These calculated values have been blurred a little, so none is exact.

Next is migration of the Fe interstitial in AlN (#186, wurtzite, net charge 0, unpaired electrons: 2) (remark: 2 of the search's elastic bands or relaxations gave no result, which could hide a lower path), where approximate r2SCAN puts the migration barrier within the (0 0 1) plane at about 0.6 eV.
This section concerns tetragonal Cu2CdSiTe4(001) on tetragonal AgLaOS(001), whose VBO (Cu2CdSiTe4 − AgLaOS) in approximate r²SCAN+rVV10 with HSE06 band edges is 0.58 eV.
Applied to Al- or In-site Sc at the In0.5Al0.5As-on-InP(001) interface (1.43 × 10¹⁴ atoms per square centimeter), approximate HSE06 gives the change in the band discontinuities ΔEv and ΔEc (In0.5Al0.5As minus InP) as 0.0 eV.
Turning to V_Ni-mediated Zn_Ni diffusion in Ni (#225, fcc), the approximate r2SCAN vacancy formation energy (Evf) amounts to about 1.71 eV.
For a system consisting of migration of the H interstitial in SnO2 (#136, rutile, singly positive), the approximate r2SCAN upper-bound estimate of the three-dimensional migration energy barrier is 1.62 eV.
For V_N-mediated P_N diffusion in Si3N4 (#176, β-phase, singly positive) (remark: At the highest saddle the closed shell isn't the lowest electronic state), the upper-bound estimate of the three-dimensional migration energy barrier at the approximate r2SCAN level of theory is 5.1 eV.
The VBO (BiITe − HfNCl) for HfNCl on BiITe (remark: this method failed a lab check: barrier for holes), according to approximate r²SCAN+rVV10 with HSE06 band edges, is 1.2 eV.
Result for an arsenene/WSTe heterobilayer (remark: this method failed a lab check: barrier for holes), approximate r²SCAN+rVV10 with HSE06 band edges level, VBO (WSTe − arsenene): about 0.44 eV.
At the approximate r2SCAN level, the pair binding energy (N_O⁻ + Si_Sc⁺ ⇌ (N_O–Si_Sc)⁰, isolated defects minus complex) for N on O's site next to Si on Sc's site in cubic Sc2O3 (Ia-3) is 0.83 eV.
We consider interstitial copper at the interface of silicon grown on (001)-oriented Si0.75Ge0.25 (1.66 × 10¹⁴ atoms per square centimeter) (remark: the alloy is an ordered stand-in), for which the approximate r2SCAN ΔE (interstitial in Si0.75Ge0.25 interior minus main interface site) is 0.06 eV.
Result for C on O's site next to F on O's site in beta-Ga2O3 (C2/m) (remark: C_O–F_O(+6) may not be converged; C_O(+5) may not be converged), approximate PBE0 level, pair binding energy (C_O⁵⁺ + F_O⁺ ⇌ (C_O–F_O)⁶⁺, isolated defects minus complex): about -0.96 eV.
The approximate r²SCAN+rVV10 with HSE06 band edges value of the VBO (CaI2 − LaOCl) for a LaOCl/CaI2 heterobilayer (remark: this method failed a lab check: barrier for holes) is about 0.93 eV.
When W at the Hf position paired with N at the O position in HfZrO4 (#7, ordered alloy) (remark: a level of N_O–W_Hf may be missing) is treated with approximate PBE0, the pair binding energy (N_O⁻ + W_Hf²⁻ ⇌ (N_O–W_Hf)³⁻, isolated defects minus complex) is -0.60 eV.
The entry for crystalline MoTiC2 on amorphous HfSiO4 with 2 O/nm² between them (remark: a learned potential made the glass) records the approximate r2SCAN unrelaxed work of separation as 1.77 J/m².
The change in the band discontinuities (Si0.5Ge0.5 minus silicon) that approximate r2SCAN assigns to O in an interfacial interstitial site of the Si0.5Ge0.5/Si(001) heterostructure (0.84 × 10¹⁴ atoms per square centimeter) (remark: the alloy is an ordered stand-in) is about 0.00 eV.
What does approximate r2SCAN give for the unrelaxed work of separation of a crystalline AgCu electrode on a-HfO2 (remark: a learned potential made the glass)? about 0.97 J/m².
The value we adopt for the approximate r2SCAN diffusion activation energy of V_Cu-mediated Zr_Cu diffusion in Cu (#225, fcc) is about 1.77 eV.
